Estimates from a network trained on simulations for known or invented materials.

Compound; Method; Remark; Result
In0.3125Al0.1875Ga0.5N–AlGaN (Al fraction 0.8125) heterointerface, coherently strained to (0001)-oriented GaN; ML-HSE06 with spin–orbit coupling; this method failed a lab check; valence band offset Ev(In0.3125Al0.1875Ga0.5N) − Ev(Al0.8125Ga0.1875N) 0.7 eV
In0.3125Ga0.6875As/In0.0625Al0.875Ga0.0625P on GaAs(001); ML-HSE06 with spin–orbit coupling; this method failed a lab check; valence band offset Ev(In0.3125Ga0.6875As) − Ev(In0.0625Al0.875Ga0.0625P) 1.0 eV
InGaAs (In fraction 0.6875)–Cd0.1875Mg0.8125Se0.9375Te0.0625 heterointerface, coherently strained to (001)-oriented GaSb; ML-HSE06 with spin–orbit coupling; this method failed a lab check; valence band offset Ev(In0.6875Ga0.3125As) − Ev(Cd0.1875Mg0.8125Se0.9375Te0.0625) 1.3 eV
ZnMgTe (Zn fraction 0.3125)–Al0.25Ga0.75As0.0625Sb0.9375 heterointerface, coherently strained to (001)-oriented GaSb; ML-HSE06 with spin–orbit coupling; this method failed a lab check; valence band offset Ev(Zn0.3125Mg0.6875Te) − Ev(Al0.25Ga0.75As0.0625Sb0.9375) -1.1 eV
AlAsSb (Sb fraction 0.4375)–GaAsP (P fraction 0.5625) heterointerface, coherently strained to (001)-oriented InP; ML-HSE06 with spin–orbit coupling; this method failed a lab check; valence band offset Ev(AlAs0.5625Sb0.4375) − Ev(GaAs0.4375P0.5625) -0.1 eV
AlAsP (P fraction 0.0625)–AlGaP (Al fraction 0.125) heterointerface, coherently strained to (110)-oriented In0.25Al0.75P; ML-HSE06 with spin–orbit coupling; this method failed a lab check; valence band offset Ev(AlAs0.9375P0.0625) − Ev(Al0.125Ga0.875P) 0.0 eV
AlGaAs (Al fraction 0.5)–AlAsP (P fraction 0.1875) heterointerface, coherently strained to (110)-oriented GaAs; ML-HSE06 with spin–orbit coupling; this method failed a lab check; valence band offset Ev(Al0.5Ga0.5As) − Ev(AlAs0.8125P0.1875) 0.4 eV
InAlP (In fraction 0.6875)–Hg0.375Zn0.625Se0.625Te0.375 heterointerface, coherently strained to (001)-oriented CdSe0.6875Te0.3125; ML-HSE06 with spin–orbit coupling; this method failed a lab check; valence band offset Ev(In0.6875Al0.3125P) − Ev(Hg0.375Zn0.625Se0.625Te0.375) -0.1 eV
Hg0.25Zn0.75Se0.9375Te0.0625/Al0.875Ga0.125As0.125Sb0.875 on Hg0.3125Cd0.6875S(110); ML-HSE06 with spin–orbit coupling; this method failed a lab check; valence band offset Ev(Hg0.25Zn0.75Se0.9375Te0.0625) − Ev(Al0.875Ga0.125As0.125Sb0.875) -1.0 eV
In0.125Ga0.875As0.375Sb0.625–In0.1875Al0.8125As0.5625Sb0.4375 heterointerface, coherently strained to (001)-oriented InP; ML-HSE06 with spin–orbit coupling; this method failed a lab check; valence band offset Ev(In0.125Ga0.875As0.375Sb0.625) − Ev(In0.1875Al0.8125As0.5625Sb0.4375) 0.5 eV
In0.5625Al0.4375As/In0.25Al0.75As0.75P0.25 on In0.4375Ga0.5625As(110); ML-HSE06 with spin–orbit coupling; this method failed a lab check; valence band offset Ev(In0.5625Al0.4375As) − Ev(In0.25Al0.75As0.75P0.25) 0.2 eV
Al0.125Ga0.875As0.375Sb0.625/GaAs0.5625Sb0.4375 on InAs0.75P0.25(001); ML-HSE06 with spin–orbit coupling; this method failed a lab check; valence band offset Ev(Al0.125Ga0.875As0.375Sb0.625) − Ev(GaAs0.5625Sb0.4375) 0.0 eV